Calculated results with some random noise added

compound; symmetry; case; theory; remark; result
monoclinic HfO2; -; F–Sc defect pair (F_i–Sc_Hf); approximate DFT-HSE06; "Sc_Hf–F_i(0) can rearrange into a lower defect; the host may rearrange around Sc_Hf–F_i(0); the host may rearrange around Sc_Hf–F_i(-1); Sc_Hf–F_i can rearrange into a lower defect"; acceptor level (0/-1) above E_v 1.33 eV
C-type Sc2O3; -; F–Al defect pair (F_O–Al_Sc); approximate DFT-HSE06; -; donor level (+1/0) above E_v 5.24 eV
2H-WS2; -; vacancy–N defect pair (V_W–N_S); approximate DFT-HSE06; -; complex binding energy (> 0 is attractive) for N_S[0] + V_W[0] → (N_S–V_W)[0] -0.17 eV
α-GaN; -; Mn–F defect pair (Mn_Ga–F_N); approximate DFT-HSE06; -; complex binding energy (> 0 is attractive) for F_N[+2] + Mn_Ga[-1] → (F_N–Mn_Ga)[+1] 1.75 eV
alpha-CaF2; -; O–La defect pair (O_F–La_Ca); approximate DFT-HSE06; the host may rearrange around La_Ca–O_F(+2); double donor level (+2/+1) above E_v 1.8 eV
low quartz (SiO2); -; Li–Mg defect pair (Li_i–Mg_Si); approximate DFT-HSE06; "the host may rearrange around Mg_Si–Li_i(+2); the host may rearrange around Mg_Si(+1); a lower state of Mg_Si(+1) may be missing"; complex binding energy (> 0 is attractive) for Mg_Si[+1] + Li_i[+1] → (Mg_Si–Li_i)[+2] -0.05 eV
rhombohedral LaAlO3; -; interstitial Cl (Cl_i) diffusion, q=-1; approximate DFT-r2SCAN; The lowest form's or the saddle's largest moves, in the smaller cell and then in HSE06, add up to over 0.8 Å, so HSE06's value is less sure; 3D migration barrier 1.3 eV
4H-SiC; P63mc; Si–S defect pair (Si_C–S_C); approximate DFT-HSE06; -; donor level (+1/0) above E_v 2.92 eV
hexagonal BN; -; interstitial Ga (Ga_i) diffusion, q=+1; approximate DFT-r2SCAN; -; migration energy in the (0 0 1) plane 0.08 eV
diamond cubic Si; Fd-3m; H–Bi defect pair (H_i–Bi_Si); approximate DFT-HSE06; at or just beyond a band edge in HSE06; transition level (+2/0) above E_v -0.28 eV
HfZrO4; Pc; Sr–Mg defect pair (Sr_Hf–Mg_Hf), an ordered alloy; approximate DFT-HSE06; "the host may rearrange around Mg_Hf–Sr_Hf(+2); the host may rearrange around Mg_Hf(+1); a lower state of Mg_Hf(+1) may be missing; the host may rearrange around Sr_Hf(+1)"; complex binding energy (> 0 is attractive) for Mg_Hf[+1] + Sr_Hf[+1] → (Mg_Hf–Sr_Hf)[+2] 1.08 eV
bixbyite In2O3; -; N–C defect pair (N_O–C_O); approximate DFT-HSE06; "C_O–N_O(+5) may not be converged; the host may rearrange around C_O(+4)"; complex binding energy (> 0 is attractive) for C_O[+4] + N_O[+1] → (C_O–N_O)[+5] 2.94 eV
ordered zinc-blende SiGe; -; interstitial La (La_i) diffusion, q=+3; approximate DFT-HSE06; "In r2SCAN, at the highest saddle, a mostly empty level lies below the host's valence edge, so the defect may not quite hold this charge there; At the highest saddle the closed shell isn't the lowest electronic state"; 3D migration barrier 1.83 eV
2H-WSe2; P63/mmc; vacancy–Nb defect pair (V_W–Nb_W); approximate DFT-HSE06; -; complex binding energy (> 0 is attractive) for Nb_W[-1] + V_W[0] + h⁺ → (Nb_W–V_W)[0] 0.53 eV
ZB GaAs; -; C–B defect pair (C_As–B_Ga); approximate DFT-HSE06; -; complex binding energy (> 0 is attractive) for neutral defects -0.23 eV
wurtzite AlN; P63mc; Ca–B defect pair (Ca_Al–B_Al); approximate DFT-HSE06; -; complex binding energy (> 0 is attractive) for E_F at the VBM 0.61 eV
cuprite (Cu2O); -; Cl–Cl defect pair (Cl_O–Cl_O); approximate DFT-HSE06; the host may rearrange around Cl_O(-1); complex binding energy (> 0 is attractive) for Cl_O[-1] + Cl_O[+1] → (Cl_O–Cl_O)[0] 1.41 eV
2H-MoS2; -; vacancy–P defect pair (V_S–P_S); approximate DFT-HSE06; "P_S–v_S(-2) has its parts in two layers; P_S–v_S(-3) has its parts in two layers"; triple acceptor level (-2/-3) above E_v 1.81 eV
sapphire (Al2O3); -; Ti–Ge defect pair (Ti_Al–Ge_Al); approximate DFT-HSE06; some electrons of Ge_Al–Ti_Al(-3) may be the host's own; complex binding energy (> 0 is attractive) for Ge_Al[-2] + Ti_Al[-1] → (Ge_Al–Ti_Al)[-3] -0.43 eV
β-Ga2O3; -; Li–Hf defect pair (Li_Ga–Hf_Ga); approximate DFT-HSE06; -; acceptor level (0/-1) above E_v 0.49 eV
MgO; Fm-3m; Sc–N defect pair (Sc_Mg–N_O); approximate DFT-HSE06; -; complex binding energy (> 0 is attractive) for N_O[-1] + Sc_Mg[+1] → (N_O–Sc_Mg)[0] 1.37 eV
beta-Si3N4; -; Hf–C defect pair (Hf_Si–C_N); approximate DFT-HSE06; some electrons of C_N–Hf_Si(-2) may be the host's own; double acceptor level (-1/-2) above E_v 5.39 eV
ZB InP; -; substitutional Ga impurity at the P site (Ga_P); approximate DFT-HSE06; -; double acceptor level (-1/-2) above E_v 1.1 eV
zinc-blende ZnTe; -; interstitial W (W_i) diffusion, q=0, unpaired electrons: 4; approximate DFT-HSE06; The search reached its limit of time before it had tried every likely hop, so a lower path is likelier than usual; 3D migration barrier 0.9 eV